Formula & Symmetry & Case & Method & Remark & Result \\
\hline
monoclinic SiSe$_{2}$ & P2$_{1}$/c & point defect Br$_{\mathrm{Se}}$ & ML-HSE06 & further charges may be stable & (0/-) acceptor level above the valence band 2.23 eV \\
Al$_{0.375}$In$_{0.625}$As/In$_{0.9375}$Al$_{0.0625}$As$_{0.5}$P$_{0.5}$, coherently strained to (001)-oriented InAs & - & - & ML-HSE06 + spin-orbit coupling & this method failed a lab check & band offset VBM(first layer) − VBM(second layer) 0.06 eV \\
tetragonal Al$_{6}$Au$_{11}$(116) & P$\bar{4}$m2 & - & ML-GGA-PBEsol & - & work function Φ 4.78 eV \\
melt-quenched amorphous Si–As–Sb–Te (6 at.% Si, 6 at.% As, 18 at.% Sb and 70 at.% Te) & - & - & ML-HSE06 & a learned potential made the glass & predicted energy gap excluding band tails 1.24 eV \\
interface between a-Nb$_{0.7}$V$_{0.3}$O$_{2.5}$ and InGaSb$_{2}$ & - & - & ML-r2SCAN with hybrid band edges & a learned potential made the glass; this method failed a lab check & conduction band offset (CBO, the insulator minus the semiconductor) 1.27 eV \\
GaSb/GaSb$_{0.8125}$As$_{0.1875}$, coherently strained to (001)-oriented GaAs & - & - & ML-HSE06 + spin-orbit coupling & this method failed a lab check & band offset VBM(first layer) − VBM(second layer) 0.17 eV \\
hexagonal Nb$_{3}$InN$_{2}$(10$\bar{1}$0) & P6$_{3}$/mmc & - & an ML model of the study of adsorption in HSE06+D4 (starting from r2SCAN's structures) & - & HSE06-D4 adsorption energy of OH -1.52 eV \\
tetragonal AgHfSc$_{4}$(110) & P4/mmm & - & ML-r²SCAN & - & surface energy σ 1.30 J/m2 \\
monoclinic C$_{12}$H$_{10}$B$_{2}$N$_{2}$O$_{2}$ & P2$_{1}$/c & point defect N$_{\mathrm{C}}$ & ML-HSE06 & further charges may be stable & (0/-) acceptor level above the valence band 2.05 eV \\
In$_{0.375}$Al$_{0.5}$Ga$_{0.125}$As$_{0.5625}$P$_{0.4375}$/AlAs, coherently strained to (110)-oriented Ge & - & - & ML-HSE06 + spin-orbit coupling & this method failed a lab check & band offset VBM(first layer) − VBM(second layer) 0.19 eV \\
monoclinic Mo$_{4}$VTiSc$_{4}$C$_{10}$ & P2/m & - & ML-r²SCAN & - & B$_{0}$ 255 GPa \\
hexagonal Ti$_{6}$GeSi$_{2}$ & P$\bar{6}$2m & - & ML-r²SCAN & - & unscreened plasma frequency 2.51 eV \\
ZrGe/In$_{2}$AsP(110) & - & - & ML-r²SCAN & - & interfacial energy σ 0.42 J/m2 \\
crystalline AgCd on amorphous Al2O3 & - & - & ML-r²SCAN & a learned potential made the glass & work of separation with slabs frozen at the interface geometry 0.53 J/m2 \\
melt-quenched amorphous In-Ti-Ca-O-N (cation ratio In:Ti:Ca = 51:44:5, N/(N+O) = 0.43) & - & - & ML-r2SCAN+rVV10 & a learned potential made the glass & mass density ρ$_{m}$ 5.48 g/cc \\
In$_{2}$O$_{3}$(110) [Ia$\bar{3}$] with a Ti$_{3}$Al(0001) [P6$_{3}$/mmc] overlayer & - & - & ML-r2SCAN+rVV10 with HSE06 band edges & this method failed a lab check & Schottky barrier to the conduction band -0.52 eV \\